crystal & symmetry & theory & result \\
\hline
Ni$_{3}$ZnSi$_{2}$ & #12 & ML-DFT (r2SCAN) & estimated band gap 0.0 eV \\
CuH$_{2}$Se$_{2}$O$_{8}$ (100) surface & #2 & ML-r2SCAN+U+rVV10 & ionization energy 8.4 eV \\